Surrogate-model predictions

Within ML-r²SCAN+rVV10, orthorhombic SrRuO3(010) deposited on orthorhombic Cr3C2(001) is found to have a work of separation of 4.98 J/m².
hexagonal Ti2GaC(0001) deposited on paraelectric BaAl2O4(10-10) was studied in ML-r²SCAN+rVV10 (remark: this method failed a lab check: work of separation), where its work of separation equals 2.43 J/m².
tetragonal CuAu(110) deposited on tetragonal Ti5Si4(001) was studied in ML-r²SCAN+rVV10, where its work of separation equals 3.24 J/m².
Within ML-r²SCAN+rVV10, fcc Au(110) deposited on β-ZrMo2O8(001) (remark: this method failed a lab check: work of separation) is found to have a work of separation of 0.56 J/m².
Within ML-r²SCAN+rVV10, orthorhombic YGe(111) deposited on cubic RuSi(110) (remark: this method failed a lab check: work of separation) is found to have a work of separation of 2.67 J/m².
Within ML-r²SCAN+rVV10, hexagonal AuSn(10-10) deposited on trigonal MgAl2C2(0001) (remark: this method failed a lab check: work of separation) is found to have a work of separation of 1.03 J/m².
hexagonal Mg(0001) deposited on fcc Ag(111) was studied in ML-r²SCAN+rVV10, where its work of separation equals 1.81 J/m².
cubic GaAs(110) deposited on orthorhombic BaPdS2(010) was studied in ML-r²SCAN+rVV10, where its work of separation equals 0.47 J/m².
cubic GaSb(111)B deposited on tetragonal TlInTe2(100) was studied in ML-r²SCAN+rVV10, where its work of separation equals 0.39 J/m².
Within ML-r²SCAN+rVV10, P213 CoSi(111) on P2/c GdTaO4(010) (remark: this method failed a lab check: work of separation) is found to have a work of separation of 1.16 J/m².
rhombohedral PdCoO2(0001) deposited on bcc Mo(110) was studied in ML-r²SCAN+rVV10, where its work of separation equals 5.82 J/m².
cubic YbHg(111) deposited on bcc Ta(110) was studied in ML-r²SCAN+rVV10, where its work of separation equals 2.51 J/m².
Within ML-r²SCAN+rVV10, Sr(001) on NiSi(210) (MnP structure) (remark: this method has passed no lab check, and failed one on pairs that react) is found to have a work of separation of 2.23 J/m².
cubic Ti2C(110) deposited on tetragonal V8N(110) was studied in ML-r²SCAN+rVV10, where its work of separation equals 4.46 J/m².
P-6m2 MoC(10-11) on Pnma NiSi(001) was studied in ML-r²SCAN+rVV10, where its work of separation equals 3.75 J/m².
Within ML-r²SCAN+rVV10, rhombohedral Sb2Te3(0001) deposited on orthorhombic KCuO2(110) is found to have a work of separation of 0.22 J/m².
Within ML-r²SCAN+rVV10, cubic YH2(111) deposited on tetragonal Mn2Au(001) is found to have a work of separation of 1.98 J/m².
Within ML-r²SCAN+rVV10, the TeO2(101) (paratellurite structure)/Ni(001) interface (remark: this method failed a lab check: a work of adhesion's change between two substrates) is found to have a work of separation of 1.55 J/m².
Within ML-r²SCAN+rVV10, monoclinic HfTe3(001) deposited on 413 MAX phase AlTi4N3(0001) is found to have a work of separation of 2.46 J/m².
Within ML-r²SCAN+rVV10, monoclinic MoO2(010) deposited on hexagonal BeO(0001)A (remark: this method failed a lab check: work of separation) is found to have a work of separation of 3.99 J/m².
Within ML-r²SCAN+rVV10, hexagonal Pd2Si(10-10) deposited on scheelite-type ZrGeO4(112) (remark: this method failed a lab check: work of separation) is found to have a work of separation of 2.06 J/m².
Within ML-r²SCAN+rVV10, cubic Cu3Au(100) deposited on L21 Co2MnAl(100) is found to have a work of separation of 3.54 J/m².
Within ML-r²SCAN+rVV10, hexagonal TiSe(10-10) deposited on cubic HfRu(110) is found to have a work of separation of 2.26 J/m².
Within ML-r²SCAN+rVV10, CsCl-type TbZn(100) deposited on bcc Ta(100) is found to have a work of separation of 3.28 J/m².